{"formula": "BaPbAl4O8", "sg": "Pmn21", "xc": "ML-r²SCAN + SOC", "r2SCAN gap with the coupling [eV]": 4.20}